Surrogate-model predictions

When a B_Ga-Mo_Ga pair in beta-gallium sesquioxide is calculated with ML-predicted HSE06, the Eb (isolated defects minus complex) for (B_Ga-Mo_Ga)•• formed from B_Ga× + Mo_Ga•• is 0.27 eV.

When Pd on Si's site next to interstitial C in diamond cubic Si (Fd-3m) is calculated with ML-estimated HSE06, the Eb (isolated defects minus complex) for neutral defects is 1.6 eV.